# Values estimated by a neural network for known or invented materials

formula	space group	case	method	remark	result
Ba-In-Al compound Ba8In2Al	Immm	(001) slab	ML-r²SCAN	-	work function φ 2.21 eV
Hf0.65Lu0.19Mg0.16O1.745 glass	-	-	ML-r2SCAN with HSE06's shift	a learned potential made the glass; this method failed a lab check	predicted Tauc optical gap 5.53 eV
Ca-Ti-Fe-Co compound Ca5Ti5Fe4Co6	P2/m	(100) slab	ML-r²SCAN	-	surface energy per unit area 0.78 J/m^2
lutetium iridium tantalum oxide (Lu15Ir8TaO32)	P2	-	ML-r²SCAN	-	modulus of elasticity in shear 57 GPa